Calculated results with some random noise added

{"compound": "β-Ga2O3", "space_group": "#12", "system": "S-H pair (S_O–H_i)", "method": "approximate DFT-HSE06", "transition level above valence band (+3/+1) [eV]": 0.94}
{"compound": "c-BAs", "system": "Si-vacancy pair (Si_As–Vac_B)", "method": "approximate DFT-HSE06", "transition level above valence band (-1/-2) [eV]": 0.7}
{"compound": "zincite (ZnO)", "system": "S-vacancy pair (S_O–Vac_Zn)", "method": "approximate DFT-HSE06", "remark": "S_O–v_Zn(+4) can rearrange into a lower defect; S_O–v_Zn(+4) may not be converged; S_O–v_Zn can rearrange into a lower defect", "transition level above valence band (+4/+1) [eV]": 1.08}
{"compound": "monoclinic HfO2", "space_group": "P21/c", "system": "Al on Hf's site next to N on O's site", "method": "approximate DFT-HSE06", "transition level above valence band (+2/-2) [eV]": 2.43}